Estimates from a network trained on simulations:

## zircon-type HfO4Si, O interstitial
ML-r2SCAN with HSE06 band edges results
remark: further charges may be stable
transition level above valence band (+1/0): 0.9 eV

## CrLaO6Y (P4/nmm), vacancy on the Cr sublattice
ML-HSE06 results
remark: further charges may be stable
transition level above valence band (+1/0): 1.6 eV

## LaN3Sc2 (Immm), vacancy on the La sublattice
ML-r2SCAN with HSE06 band edges results
remark: further charges may be stable
transition level above valence band (+1/0): 0.3 eV

## Ca3O6W (R-3), Ca-site Y
ML-r2SCAN with HSE06 band edges results
remark: further charges may be stable
transition level above valence band (+1/0): 3.9 eV